# Properties predicted by machine learning

ML-r²SCAN+rVV10 run on Ta7InTe2 (tantalum indium telluride) (No. 123) (remark: without LO-TO splitting) finished: highest zone-center phonon frequency = 215 cm-1
ML-DFT (r2SCAN) run on SnAg2ZnCl8 (tin silver zinc chloride) (No. 12) (remark: without LO-TO splitting) finished: highest zone-center phonon frequency = 320 cm-1
ML-r²SCAN+rVV10 run on H2 Mo1 O4 (No. 19) (remark: without LO-TO splitting) finished: highest zone-center phonon frequency = 3285 cm-1
ML-r²SCAN+rVV10 run on C10H24BrTa2NaO5 (No. 5) (remark: without LO-TO splitting) finished: highest zone-center phonon frequency = 3238 cm-1